## As2 Cs1 H1 O6 in P-1, #2
ML-DFT-HSE06 results
estimated energy gap: 5.3 eV

## Al3 K1 O20 P6 in Aea2, #41
ML-DFT-r2SCAN results
m_h*: 7 m0

## In4Se3 (010)/rhombohedral LaAlO3 (11-20) heterostructure
ML-r²SCAN+rVV10 with HSE06 band edges results
valence band step from the substrate to the film: 3.0 eV

## ML MoS2/Sb (01-12) interface
ML-r²SCAN+rVV10 results
unrelaxed work of separation W_sep: 0.4 J m⁻²